| compound | symmetry | functional | elastic constant (C13) [GPa] |
|---|---|---|---|
| Nb2CuGa2 | Immm | ML-r²SCAN | 108 |
| La3AsP2 | I4/mmm | ML-r²SCAN | 30 |
| C14H22Cu3O16Se2 | P-1 | ML-r²SCAN+rVV10 | 16 |
| Zr3RhC2 | P1 | ML-r²SCAN | 118 |
| Sr2Cu4AgSb3 | Pbam | ML-r²SCAN | 48 |
| LaMgAuAl2 | Imm2 | ML-r²SCAN | 61 |
| MgPb2Bi2 | P-3m1 | ML-r²SCAN | 25 |
| DyZn4Ni4Ir | P1 | ML-r²SCAN | 108 |
| Sc3Ag3GeSi2 | P-62m | ML-r²SCAN | 73 |
| Y6Mg3Cu2Ni2Ag3Au2 | P-42m | ML-r²SCAN | 63 |
| Ba2Pt4Ga3As | P-4m2 | ML-r²SCAN | 82 |
| Sc4PtTe2S | I4/mmm | ML-r²SCAN+rVV10 | 43 |